# Values estimated by a neural network for real and hypothetical materials (not first-principles results)

1. Na6Ge2S11 (P21/c): ML-HSE06 hybrid DFT estimated energy band gap 3.11 eV